Surrogate-model predictions (not calculations)

Sc2Ga6Te19 (R-3m) / ML-r2SCAN+rVV10 / estimated E_gap 0.7 eV
C2NiO6Tl2 (#4) / ML-r2SCAN+rVV10 / hole effective mass m_h* 4 m0
GeHf3(310) (#82) / ML-r2SCAN meta-GGA / vacuum work function 3.8 eV
In2Te5 bilayer (space group No. 15) / ML-r2SCAN+rVV10 (remark: this method failed a lab check) / ideal work of separation 0.28 J/m²
AlLiRu(001) (#129) / ML-r2SCAN meta-GGA / γ_surf 0.3 J/m²
PoW (#62) / ML-r2SCAN meta-GGA / compression modulus 33 GPa
P63/mmc Ru(0001) on Fd-3m Bi2Sn2O7(110) / ML-r2SCAN+rVV10 (remark: this method failed a lab check) / work of separation W_sep 1.3 J/m²
4H-BaMn2O6Sr, calculated at 300 K / ML-r2SCAN+U / phonon thermal conductivity of the isotopically pure crystal 5 W/(m K)
CdTe(001) contacted by HfPt3 / ML-r2SCAN meta-GGA / interface energy E_int 1.2 J/m²
GeLaSc2 (#5) / ML-r2SCAN meta-GGA / compression modulus 57 GPa
aluminum containing dissolved bromine at 400 kelvin / ML-r2SCAN meta-GGA / grain boundary segregation free energy -1.7 eV
O3SeZn4(110) (#121) / ML-r2SCAN meta-GGA / γ_surf 0.7 J/m²
CoLa2NdO9PbSr (#46) / ML-r2SCAN+rVV10 (remark: 4f levels left out) / estimated E_gap 0.9 eV
non-crystalline B21.5Si17.3Al3.4O30.1N27.8 / ML-r2SCAN meta-GGA (remark: a learned potential made the glass) / low-frequency dielectric constant 5.2
LuMg(110) grown on CuAlS2(110) / ML-r2SCAN+rVV10 (remark: this method failed a lab check) / work of separation W_sep 2.0 J/m²
Na2O6SnTe (#163) / ML-HSE06 hybrid DFT / estimated E_gap 4.4 eV
As2BaPt (#38) / ML-r2SCAN+rVV10, from the Fermi surface / ⟨ħω_p⟩ 3.5 eV
boralsilite (Al16B6O37Si2) / ML-r2SCAN meta-GGA / compression modulus 199 GPa
Hf5Ta3Ti2Si6As10 (P4mm) / ML-GGA-PBEsol / intrinsic resistivity at 300 K 23 uOhm cm
ZnScAl3O7 (P-1) / ML-HSE06 hybrid DFT / heat of formation -3.0 eV atom⁻¹
GaP(110)/AgIn5Se8(001) / ML-r2SCAN+rVV10 with HSE06 band edges / VBO (GaP relative to AgIn5Se8) -0.1 eV
CrB on Cd2SeTe(001) / ML-r2SCAN with HSE06 band edges (remark: this method failed a lab check) / Φ_Bn 0.0 eV
La3S25TlZr12 (#166) / ML-r2SCAN+rVV10 / modulus of rigidity 21 GPa
LiBiTeSe (Pbam) / ML-r2SCAN and r2SCAN+rVV10 / optical dielectric constant 13